These calculated values have been blurred a little, so none is exact

With approximate HSE06, we obtain for the nearest-neighbour pair of Sn at a site normally held by Ga and an extra F atom between lattice sites in wurtzite GaN (remark: F_i can rearrange into a lower defect) a defect-pair binding energy for Sn_Ga(+1) + F_i(0) → Sn_Ga–F_i(+1) of 0.79 eV.
With approximate HSE06, we obtain for a nearest-neighbor pair of a V_Si vacancy and a vacancy on the Si site in 4H-SiC (remark: v_Si–v_Si(-4) can rearrange into a lower defect; v_Si–v_Si(-4) may not be converged; v_Si can rearrange into a lower defect) a binding energy (positive if they attract) (v_Si(-2) + v_Si(-2) → v_Si–v_Si(-4)) of -1.36 eV.
Calculations on a complex of sulfur at a nitrogen site and silicon substituting for aluminum in wurtzite AlN with approximate HSE06 yield a +2/+1 level relative to the VBM of 4.2 eV.
With approximate HSE06, we obtain for F on O's site next to a vacancy of O in ZrSiO4 (I41/amd) an energy released by the reaction F_O(+1) + v_O(0) → F_O–v_O(+1) of 0.26 eV.
With approximate HSE06, we obtain for the C_O-Mg_Hf complex in HfZrO4 (Pc) (an ordered alloy) an energy of the -1/-2 transition above the valence band top of 3.61 eV.
Calculations on interstitial Ge diffusion in Si3N4 (P63/m) (β-phase, charge +2) with approximate r2SCAN yield a rate-limiting migration barrier (along [0 0 1]) of 0.19 eV.
Calculations on Sc occupying one Hf site directly beside Mg at a site normally held by Hf in ferroelectric orthorhombic HfO2 with approximate HSE06 yield a -1/-3 level relative to the VBM of 1.42 eV.
With approximate HSE06, we obtain for a complex of a N_O substitution and substitutional nitrogen on the oxygen sublattice in wurtzite ZnO a pair binding energy at total charge -2 of -0.87 eV.
Calculations on the Ge-on-Si substitution adjacent to one H atom in an interstitial position in silicon with approximate HSE06 yield a binding energy (positive if they attract) (between neutral defects) of -0.01 eV.
Calculations on the N_O-V_O complex in rutile GeO2 with approximate HSE06 yield a reaction energy gain for N_O(0) + v_O(+2) → N_O–v_O(+2) of 0.54 eV.
Calculations on F on the O site paired with a O vacancy, q = +1 in SnO2 (P42/mnm) (rutile) with approximate r2SCAN (remark: The lowest form has the vacancy as far from the guest as the definition allows, so they may repel, and be kept together only by the definition; In r2SCAN, at the highest saddle, a mostly filled level lies 0.13 eV above the host's conduction edge, so with that method's gap the defect may not hold this charge there) yield a kinetic barrier to long-range diffusion (in all three dimensions) of 2.29 eV.
With approximate r2SCAN, we obtain for the +2 state of Hf in interstitial configuration in BAs (zinc-blende) a diffusion barrier (in all three dimensions) of 2.17 eV.
Calculations on an empty O lattice site paired with Li occupying one Ga site at nearest-neighbour distance in β-Ga2O3 with approximate HSE06 yield a binding energy (positive if they attract) (Li_Ga(-2) + v_O(0) → Li_Ga–v_O(-2)) of 0.9 eV.
With approximate HSE06, we obtain for a vacancy of Hf next to a vacancy of O in hafnon, HfSiO4 a pair binding energy at total charge 0 of 2.79 eV.
Calculations on Au migration by the interstitial mechanism in MgO (Fm-3m) (rock-salt, charge +1) with approximate r2SCAN yield a migration enthalpy (in all three dimensions) of 0.45 eV.
With approximate HSE06, we obtain for the Al_C-S_C pair in cubic diamond (C) a binding energy when E_F lies at the valence band's top of 2.06 eV.
Calculations on a complex of As on the Si site and N on the O site in α-quartz SiO2 with approximate HSE06 yield a transition level above valence band (+1/0) of 1.66 eV.
With approximate HSE06, we obtain for interstitial F next to interstitial H in Ge-I a binding energy (positive if they attract) (F_i(-1) + H_i(+1) → F_i–H_i(0)) of 1.14 eV.
With approximate HSE06, we obtain for the 1NN complex of Y occupying one Zr site with substitutional C on the O site in monoclinic ZrO2 (P21/c) (remark: C_O–Y_Zr(+5) may not be converged; C_O(+6) may not be converged) an energy gain upon C_O(+6) + Y_Zr(-1) → C_O–Y_Zr(+5) of 1.69 eV.
Calculations on Mg on Al's site next to a vacancy of Al in theta-Al2O3 with approximate HSE06 (remark: Mg_Al–v_Al(-3) may not be converged; Mg_Al–v_Al can rearrange into a lower defect) yield an energy of the -2/-3 transition above the valence band top of 2.23 eV.
Calculations on interstitial H beside a missing Ca atom in fluorite CaF2 with approximate HSE06 yield a ε(0/-1) above the valence band maximum of 1.71 eV.
With approximate r2SCAN, we obtain for Mn on the Ni site paired with a Ni vacancy in orthorhombic NiSi a long-range migration barrier (in all three dimensions) of 2.57 eV.
With approximate HSE06, we obtain for Co on interstitial sites in charge state 0 in GaP (F-43m) (zinc-blende, unpaired electrons: 1) (remark: The search reached its limit of time before it had tried every likely hop, so a lower path is likelier than usual) a long-range migration barrier (in all three dimensions) of 0.67 eV.
With approximate HSE06, we obtain for an empty O lattice site next to the Ge-on-La substitution in hexagonal La2O3 an energy lowering upon pairing, Ge_La(+1) + v_O(+2) → Ge_La–v_O(+3) of 0.58 eV.